Estimated by a model fitted to DFT

Calculations on a Be_C substitution paired with a Sb atom occupying a Si site in 4H-SiC (P63mc) with surrogate HSE06 (remark: shallow levels aren't counted) yield a transition level above valence band (0/-1) of 1.09 eV.